Compound & Space group & Theory & Result \\
\hline
C$_{2}$H$_{6}$O$_{6}$S$_{2}$Zn & Cc, #9 & ML-r²SCAN+rVV10 & hole mass 7.3 m_e \\
Nb(Se$_{2}$)(P$_{2}$Se$_{6}$) & Cmce, #64 & ML-r²SCAN+rVV10 & hole mass 3.5 m_e \\
Ga$_{2}$SnS$_{4}$ & C2/m, #12 & ML-HSE06 with spin-orbit coupling where it matters, averaged at 300 K, over all directions & mean hole mass in HSE06 0.39 mₑ \\
Li$_{2}$La$_{9}$InO$_{18}$ & Cmc2$_{1}$, #36 & ML-r2SCAN & hole mass 5.8 m_e \\
TlCu$_{3}$S$_{2}$ & P2$_{1}$/c, #14 & ML-r2SCAN & hole mass 0.94 m_e \\
NaClO$_{2}$·3H$_{2}$O & P-1, #2 & ML-r²SCAN+rVV10 & hole mass 9.6 m_e \\
CsTl2NpF8 & I-4m2 & ML-r2SCAN & hole mass 5.5 m_e \\
C$_{22}$H$_{28}$Br$_{6}$O$_{2}$Sn$_{2}$ & P-1, #2 & ML-r²SCAN+rVV10 & hole mass 5.2 m_e \\
TiTeSe$_{4}$ & P2/m, #10 & ML-r²SCAN+rVV10 & hole mass 0.238 m_e \\
ZnPtF$_{5}$ & C2/c, #15 & ML-r2SCAN & hole mass 1.27 m_e \\
SrCr$_{2}$S$_{4}$ & Pmmn, #59 & ML-r²SCAN+U & hole mass 2.76 m_e \\
Ra$_{2}$InTaO$_{6}$ & Fm-3m, #225 & ML-r2SCAN & hole mass 2.22 m_e \\
Cs$_{2}$NpBr$_{6}$ & P-4m2, #115 & ML-r²SCAN+rVV10 & hole mass 9.6 m_e \\
Sr$_{2}$MnPdO$_{6}$ & R-3m, #166 & ML-r²SCAN+U & hole mass 4.3 m_e \\
MgSiF6 & C2 & ML-r2SCAN & hole mass 9.1 m_e \\
CuNpBr$_{6}$ & C2, #5 & ML-r²SCAN+rVV10 & hole mass 5.6 m_e \\
ordered Rb$_{0.25}$Na$_{0.75}$PbF$_{5}$ & Pbam, #55 & ML-r2SCAN & hole mass 17.6 m_e \\
FrRb$_{3}$Hg$_{2}$O$_{4}$ & I-4, #82 & ML-r2SCAN & hole mass 7.8 m_e \\
Cd3TeSeS & P3m1 & ML-r2SCAN & hole mass 0.64 m_e \\
Fr2Ge2O3 & I213 & ML-r²SCAN+rVV10 & hole mass 0.58 m_e \\
YCeF7 & P21 & ML-r2SCAN & hole mass 13.1 m_e \\
ordered Sr$_{0.5}$Ca$_{0.5}$O & R-3m, #166 & ML-r2SCAN & hole mass 1.58 m_e \\
LiTaCoIn & F-43m, #216 & ML-r²SCAN+rVV10 & hole mass 0.88 m_e \\
Cs$_{2}$K$_{2}$Ba$_{5}$O$_{7}$ & Pnma, #62 & ML-r²SCAN+rVV10 & hole mass 3.11 m_e \\
AgAlP$_{2}$S$_{6}$ & C2, #5 & ML-r²SCAN+rVV10 & hole mass 1.22 m_e \\
ordered AlSn$_{0.5}$Ge$_{0.5}$S$_{3}$ & Fdd2, #43 & ML-r²SCAN+rVV10 & hole mass 2.37 m_e \\
sodium lanthanum sulfate & P-1, #2 & ML-r2SCAN & hole mass 7.0 m_e \\
sodium beryllate & C2/m, #12 & ML-r2SCAN & hole mass 6.2 m_e \\
AcNa$_{2}$O$_{4}$ & C2/c, #15 & ML-r2SCAN & hole mass 7.8 m_e \\
ordered Cs$_{1.5}$K$_{1.5}$Ca$_{2}$Cl$_{7}$ & I4/mmm, #139 & ML-r2SCAN & hole mass 6.0 m_e \\
C$_{6}$H$_{10}$F$_{6}$N$_{2}$Ge & P2/c, #13 & ML-r²SCAN+rVV10 & hole mass 6.4 m_e \\
RaTcH$_{9}$ & P6$_{1}$, #169 & ML-r2SCAN & hole mass 3.16 m_e \\